Estimates, from a fitted model

# ML-estimated shear modulus μ [gigapascals]; ML-estimated hardness [GPa]; ML-estimated total thermal conductivity [W/(m K)]; ML-estimated formation enthalpy [eV per atom]; ML-estimated linear thermal expansion coefficient [10⁻⁶ K⁻¹]
Nb5C6 200 22.0 42.2 -0.65 6.8
Mn3N 90 9.3 12.3 -0.31 15.7
Sm2Hf2O7 90 12.6 1.96 -3.84 8.4
Na0.01Li1.99Se 26 1.57 6.7 -1.46 26.6
Al0.8Co6.32Mo0.0088W0.8712 100 4.85 20.6 -0.09 10.9
Al0.36Pt3.64 74 1.98 42.4 -0.21 9.2
Nd3N 29 2.15 9.7 -0.77 11.2
Al9Ge4 37 4.15 33.3 -0.05 14.5
HoCoC 65 7.9 7.2 -0.46 7.1
Sr2TeH2 27 2.50 2.66 -1.17 17.4
ordered Ba0.5Sr0.5F2 28 1.36 3.56 -4.20 20.2
V0.77Mo0.23 47 4.17 34.9 -0.08 8.1
Mn0.6Co0.4F2 [P42/mnm, #136] 35 2.75 3.45 -2.71 11.0
Sb0.96As0.04 23 0.79 12.8 -0.03 13.2
Mg2Si0.49Sn0.5Bi0.0095Sb0.0005 40 4.07 3.75 -0.25 14.3
Al0.8Co6.32W0.8272Mo0.0528 100 4.88 19.8 -0.09 11.0